ML-r2SCAN predicts that hexagonal Sc16ZnCo2Rh5Au2 (space group P-6m2, hexagonal) has a resistivity times mean free path of 31.0 ×10⁻¹⁶ Ω m².